Values estimated by a neural network.

| compound | space group | method | density of states at the Fermi level [per eV per atom] |
|---|---|---|---|
| tetragonal Pd-Y compound Pd5Y7 | I4mm, No. 107 | ML-r²SCAN | 0.69 |